# Machine-learning estimates for possibly hypothetical materials

Calculations on Hf6Ta2FeC4N2 in C2/c, monoclinic with ML-DFT-r2SCAN yield a mean interband ε2 from 800 to 2500 nm of 33.3.

With ML-r2SCAN+SOC, we obtain for Rb4Si3Sn2S4O6 in I4/mmm a conduction spin splitting of 0.0 meV.